Values estimated by a neural network (not first-principles results).

an ML model of a dielectric-dependent hybrid + spin-orbit coupling run on La0.5Bi0.5ScO3/KTaO3 heterostructure on Ba0.5Ca0.5Hf0.5Ti0.5O3(001) (remark: this method failed a lab check) finished: valence band offset E_v(La0.5Bi0.5ScO3) − E_v(KTaO3) = 0.93 eV
an ML model of a dielectric-dependent hybrid + spin-orbit coupling run on La0.5Y0.5Ga0.5Lu0.5O3/LaAl0.5Sc0.5O3 heterostructure on LaYO3(001) (remark: this method failed a lab check) finished: valence band offset E_v(La0.5Y0.5Ga0.5Lu0.5O3) − E_v(LaAl0.5Sc0.5O3) = 0.11 eV
an ML model of a dielectric-dependent hybrid + spin-orbit coupling run on BaTiO3/SrHfO3 on KNb0.75Sb0.25O3(001) (remark: this method failed a lab check) finished: valence band offset E_v(BaTiO3) − E_v(SrHfO3) = 0.78 eV
an ML model of a dielectric-dependent hybrid + spin-orbit coupling run on K0.5Ag0.5NbO3/SrTiO3 heterostructure on La0.5Y0.5Sc0.75Lu0.25O3(001) (remark: this method failed a lab check) finished: valence band offset E_v(K0.5Ag0.5NbO3) − E_v(SrTiO3) = 0.05 eV
an ML model of a dielectric-dependent hybrid + spin-orbit coupling run on β-(Al0.25Ga0.75)2O3/β-Sc0.5In0.25Lu1.25O3 heterostructure on β-Ga2O3(−201) (remark: this method failed a lab check) finished: valence band offset E_v(β-Al0.5Ga1.5O3) − E_v(β-Sc0.5In0.25Lu1.25O3) = -0.75 eV
an ML model of a dielectric-dependent hybrid + spin-orbit coupling run on β-In0.25Ga1.75O3/β-In0.5Ga1.5O3 on β-Al1.25Ga0.75O3(−201) (remark: this method failed a lab check) finished: valence band offset E_v(β-In0.25Ga1.75O3) − E_v(β-In0.5Ga1.5O3) = -0.19 eV
an ML model of a dielectric-dependent hybrid + spin-orbit coupling run on Ba0.5Pb0.5ZrO3/NaTa0.75Nb0.25O3 heterostructure on LaSc0.25In0.75O3(001) (remark: this method failed a lab check) finished: valence band offset E_v(Ba0.5Pb0.5ZrO3) − E_v(NaTa0.75Nb0.25O3) = 0.40 eV
an ML model of a dielectric-dependent hybrid + spin-orbit coupling run on SrHfO3/AgTa0.25Sb0.75O3 on BiSc0.25Lu0.75O3(001) (remark: this method failed a lab check) finished: valence band offset E_v(SrHfO3) − E_v(AgTa0.25Sb0.75O3) = -0.87 eV
an ML model of a dielectric-dependent hybrid + spin-orbit coupling run on Y0.5Bi0.5InO3/PbZrO3 heterostructure on PrScO3(001) (remark: this method failed a lab check) finished: valence band offset E_v(Y0.5Bi0.5InO3) − E_v(PbZrO3) = -0.01 eV
an ML model of a dielectric-dependent hybrid + spin-orbit coupling run on LaScO3/SrHfO3 heterostructure on Sr0.5Pb0.5Zr0.5Sn0.5O3(001) (remark: this method failed a lab check) finished: valence band offset E_v(LaScO3) − E_v(SrHfO3) = 0.54 eV
an ML model of a dielectric-dependent hybrid + spin-orbit coupling run on K0.5Na0.5Nb0.75Sb0.25O3/NaTa0.5Sb0.5O3 heterostructure on LSAT(001) (remark: this method failed a lab check) finished: valence band offset E_v(K0.5Na0.5Nb0.75Sb0.25O3) − E_v(NaTa0.5Sb0.5O3) = 0.52 eV
an ML model of a dielectric-dependent hybrid + spin-orbit coupling run on SrSnO3/LaScO3 heterostructure on KTaO3(001) (remark: this method failed a lab check) finished: valence band offset E_v(SrSnO3) − E_v(LaScO3) = -0.77 eV
an ML model of a dielectric-dependent hybrid + spin-orbit coupling run on KNbO3/Ba0.5Sr0.5ZrO3 on BaSnO3(001) (remark: this method failed a lab check) finished: valence band offset E_v(KNbO3) − E_v(Ba0.5Sr0.5ZrO3) = 0.67 eV
an ML model of a dielectric-dependent hybrid + spin-orbit coupling run on Ba0.5Sr0.5Hf0.25Ge0.75O3/La0.5Bi0.5ScO3 heterostructure on SrZr0.75Sn0.25O3(001) (remark: this method failed a lab check) finished: valence band offset E_v(Ba0.5Sr0.5Hf0.25Ge0.75O3) − E_v(La0.5Bi0.5ScO3) = -0.75 eV
an ML model of a dielectric-dependent hybrid + spin-orbit coupling run on β-Bi2O3/β-Al0.75In0.25GaO3 on β-AlGaO3(−201) (remark: this method failed a lab check) finished: valence band offset E_v(β-Bi2O3) − E_v(β-Al0.75In0.25GaO3) = 1.21 eV
an ML model of a dielectric-dependent hybrid + spin-orbit coupling run on PbSnO3/CaSn0.5Ge0.5O3 heterostructure on SrTiO3(001) (remark: this method failed a lab check) finished: valence band offset E_v(PbSnO3) − E_v(CaSn0.5Ge0.5O3) = 1.18 eV